Estimated by a model fitted to DFT

At the estimated r2SCAN+rVV10 level, the hexagonal AuSn(0001)/orthorhombic Cu₃Ge(100) interface shows a work of separation of 1.76 J/m².